| Crystal | Space group | System | Method | Result |
|---|---|---|---|---|
| C₇H₅ClN₄O | #14 | - | ML-r2SCAN+rVV10 | effective mass of a hole (m*_h) 5.6 m_e |
| OsNi₂Li₃O₆ | #12 | - | ML-r2SCAN | effective mass of a hole (m*_h) 4.4 m_e |
| FrAgH2 | Fd-3m | - | ML-r2SCAN | effective mass of a hole (m*_h) 1.19 m_e |
| MgAg₂SiS₄ | #7 | carriers: holes | ML-HSE06 with spin-orbit coupling where it matters, averaged at 300 K, over all directions | avg. m_h* at the HSE06 level 1.84 m_e |
| La₂CdSe₂S₂ | #5 | - | ML-r2SCAN+rVV10 | effective mass of a hole (m*_h) 0.87 m_e |
| TaKS₃ | #62 | - | ML-r2SCAN+rVV10 | effective mass of a hole (m*_h) 1.20 m_e |
| TiHfSr₄O₈ | #12 | - | ML-r2SCAN | effective mass of a hole (m*_h) 2.99 m_e |
| LiSb₂F₇ | #62 | - | ML-r2SCAN | effective mass of a hole (m*_h) 3.9 m_e |
| Mo₃Sn₂TiSe₇S₃ | #186 | - | ML-r2SCAN | effective mass of a hole (m*_h) 1.11 m_e |
| CaSnSe₃O₁₂ | #44 | - | ML-r2SCAN | effective mass of a hole (m*_h) 7.5 m_e |
| ErNa₃Cl₆ | #14 | - | ML-r2SCAN+rVV10 | effective mass of a hole (m*_h) 4.8 m_e |
| InSbSe3 | C2 | - | ML-r2SCAN+rVV10 | effective mass of a hole (m*_h) 0.73 m_e |